Within ML-r2SCAN with HSE06 band edges, an interstitial P atom in Ti3Ca2O8 [C2/m] (in the growth that favours it most) (remark: further charges may be stable) is found to have a formation energy with Fermi level in mid gap of -2.2 eV.